# Surrogate-model predictions for possibly hypothetical materials (not calculations)

Crystal, Symmetry, Case, Theory, Migration barrier [eV]
La3O7V, "Cmcm, orthorhombic", "lanthanum diffusion via vacancies, ion charge: 3, path: the easiest", ML-HSE06 on a learned potential's paths, 1.5
Ag2CdS2Se2Si, "C2, monoclinic", "Ag_i diffusion, ion charge: 1, path: the easiest", ML-r2SCAN on a learned potential's paths, 0.1
calcium metaborate (CaB2O4), "I41/a, tetragonal", "calcium diffusion via vacancies, ion charge: 2, path: the easiest", ML-HSE06 on a learned potential's paths, 2.0
yttrium sesquiselenide (Y2Se3), "Pnma, orthorhombic", "selenium diffusion via vacancies, ion charge: -2, path: the easiest", ML-HSE06 on a learned potential's paths, 0.9
CrO5Si2, "Pnma, orthorhombic", "silicon diffusion via vacancies, ion charge: 2, path: the easiest", ML-r2SCAN on a learned potential's paths, 1.9
O6TeTl4W, "P21/c, monoclinic", "oxygen diffusion via vacancies, ion charge: -2, path: the easiest", ML-r2SCAN on a learned potential's paths, 0.6
Sc3Si, "Pm-3n, cubic", "scandium diffusion via vacancies, path: the easiest", ML-r2SCAN on a learned potential's paths, 0.5
Li3SSe3Ta, "R3m, rhombohedral", "Li_i diffusion, ion charge: 1, path: the easiest", ML-r2SCAN on a learned potential's paths, 0.3
Ba13O16Ra3, "Im-3m, cubic", "oxygen diffusion via vacancies, ion charge: 1, path: the easiest", ML-r2SCAN on a learned potential's paths, 0.8
cobalt (Co), "Fm-3m, cubic", "Co_i diffusion, path: the easiest", ML-r2SCAN on a learned potential's paths, 0.3
Cs2Se4SnZn, "I-42m, tetragonal", "Sn_i diffusion, ion charge: 1, path: the easiest", ML-HSE06 on a learned potential's paths, 0.6
Ba3ZrTi2O9, P-3m1, "O migration by the vacancy mechanism, charge: 1, path: the easiest", ML-r2SCAN on a learned potential's paths, 0.7
Be4Ni5Zn, "P4/mmm, tetragonal", "beryllium diffusion via vacancies, path: the easiest", ML-r2SCAN on a learned potential's paths, 1.6
Ba3Ca(CN)3, P63/m, "Ba migration by the interstitial mechanism, charge: 2, path: the easiest", ML-HSE06 on a learned potential's paths, 0.7
BeLuRbS3, "Cmcm, orthorhombic", "lutetium diffusion via vacancies, ion charge: 2, path: the easiest", ML-HSE06 on a learned potential's paths, 1.6
Li2NbO6Sb, "R3, rhombohedral", "Li_i diffusion, ion charge: 1, path: the easiest", ML-r2SCAN on a learned potential's paths, 0.8